Surrogate-model predictions

{"formula": "hexagonal Sc2O2S (0001) on an orthorhombic OsAs2 (010) substrate", "xc": "ML-r²SCAN+rVV10", "interface separation energy [J/m²]": 0.44}